Rough figures, taken from calculations and perturbed at random

- monoclinic HfO₂ (P2₁/c, monoclinic), substitutional sulfur on the oxygen site adjacent to substitutional lanthanum on the hafnium site: approximate HSE (remark: a level of La_Hf–S_O may be missing) E_bind (energy released on pairing) for neutral defects 1.39 eV
- α-quartz SiO2 (P3221), P on Si's site next to a vacancy of Si: approximate HSE E_bind (energy released on pairing) for (P_Si-V_Si)× formed from P_Si• + V_Si′ 3.08 eV
- hexagonal GaN, hydrogen at an interstitial site adjacent to substitutional silicon on the gallium site: approximate HSE E_bind (energy released on pairing) for neutral defects 1.63 eV
- wurtzite ZnO (P63mc), Li on Zn's site next to Mg on Zn's site: approximate HSE (remark: Li_Zn probably holds its hole too weakly here) E_bind (energy released on pairing) for Fermi energy at the conduction band edge 0.21 eV
- InGaZnO₄ (P2/m, monoclinic), oxygen self-interstitial adjacent to a gallium-on-zinc antisite defect, an ordered alloy: approximate HSE E_bind (energy released on pairing) for (Ga_Zn-Oᵢ)• formed from Ga_Zn• + Oᵢ× 0.06 eV
- β-Si₃N₄, silicon vacancy adjacent to substitutional titanium on the silicon site: approximate HSE (remark: the host may rearrange around Ti_Si–v_Si(-1); Ti_Si–v_Si can rearrange into a lower defect; v_Si can rearrange into a lower defect) E_bind (energy released on pairing) for (Ti_Si-V_Si)′ formed from Ti_Si× + V_Si′ 0.62 eV
- 4H-SiC (P6₃mc, hexagonal), substitutional sulfur on the carbon site adjacent to substitutional boron on the carbon site: approximate HSE E_bind (energy released on pairing) for (B_C-S_C)× formed from B_C′ + S_C• 0.93 eV
- diamond cubic Si (Fd3̄m, cubic), chlorine at an interstitial site adjacent to a substitutional arsenic atom: approximate HSE E_bind (energy released on pairing) for Fermi energy at the valence band edge -0.29 eV
- β-Ga₂O₃ (C2/m, monoclinic), substitutional magnesium on the gallium site adjacent to substitutional aluminum on the gallium site: approximate HSE E_bind (energy released on pairing) for (Al_Ga-Mg_Ga)′ formed from Al_Ga× + Mg_Ga′ 0.19 eV